Learned estimates of DFT results for possibly hypothetical materials

Bi2Rb3Cl9 [P321, #150] | ML-r²SCAN+rVV10 | electron mass (in the ab plane) 0.94 m_e
CdSi2 [P4_32_12, #96] | ML-DFT-r2SCAN | electron mass (in the ab plane) 0.42 m_e
NH4HfCl3 [P6_3, #173] | ML-r²SCAN+U+rVV10 | electron mass (in the ab plane) 4.1 m_e
LiAgRe2O8 [I-4] | ML-DFT-r2SCAN | electron mass (in the ab plane) 2.10 m_e
Ta4ThS8 [P6_3/mmc, #194] | ML-r²SCAN+rVV10 | electron mass (in the ab plane) 1.20 m_e
CdCuPo2MoAt3 [I4mm] | ML-r²SCAN+rVV10 | electron mass (in the ab plane) 0.64 m_e
FeAg2GeTe4 [I-42m, #121] | ML-r²SCAN+rVV10 | electron mass (in the ab plane) 0.50 m_e
Ca4AsPO [I4mm, #107] | ML-DFT-r2SCAN | electron mass (in the ab plane) 0.265 m_e